These notes report only estimates from a machine-learned model of what the named methods would give, not calculations or measurements. Some random noise has been added.

Note on the CuAl (relaxed from COD 9017528)/Si(110) heterointerface hosting an extra O atom between lattice sites (remark: an idealized interface): dopant segregation energy (best interface site relative to the semiconductor interior, negative if the interface is preferred) with estimated r2SCAN is about -1.19 eV.
As for the Sc_i defect and a vacancy on the Ce sublattice on neighbouring sites in fluorite CeO2, the binding energy (drop in energy from two distant neutral defects to one neutral pair) with estimated HSE06 comes out at about 7.80 eV.
Next is the Cr(110)/A-type sesquioxide-type La2O3(0001) boundary decorated with Cl impurities at 3.7e14 cm⁻² (remark: this method failed a lab check: a work of adhesion's change between two substrates), where estimated r2SCAN+rVV10 puts the relaxed separation energy per unit area at 1.20 J/m2.
At the estimated HSE06 level, the binding energy (energy released when two neutral defects form a neutral pair) for rhombohedral LaAlO3 with one vanadium atom in an interstitial position sitting right next to Si at a site normally held by La is 5.0 eV.
The predicted binding energy (cost of moving the two defects far apart, all species neutral) for a defect pair in rutile GeO2 with a single C interstitial next to interstitial Ag, using estimated HSE06, is about 1.9 eV.
The estimated r2SCAN data give the interface segregation energy (referenced to the dopant inside the semiconductor, negative if the best interface site attracts it) for F at an interstitial site placed at the YGa-on-Si(111) interface (remark: an idealized interface) as -4.61 eV.
The estimated HSE06 number for the defect-pair binding energy of an extra F atom between lattice sites and the Ag-on-Si substitution side by side in Si (Fd-3m) (remark: all defects neutral) is 1.31 eV.
At the estimated r2SCAN+rVV10 level, the interfacial work of separation (both surfaces relaxed, impurity retained by the one that binds it more strongly) for the Bi(0001)/MnP-type NiSi(111) interface with P at an areal density of 5.3 nm^-2 (remark: this method has passed no lab check, and failed one on pairs that react) is 0.5 J/m2.
